| Crystal | Space group | Theory | Result |
|---|---|---|---|
| K3Cu2SnAs3 | Cmce, no. 64 | ML-r²SCAN+rVV10 shifted to the HSE06 gap | onset of direct absorption at 1 per μm 1.4 eV |
| La2W2C3 | C2/m, no. 12 | ML-r2SCAN | interband ε2 (1.25 eV) 25 |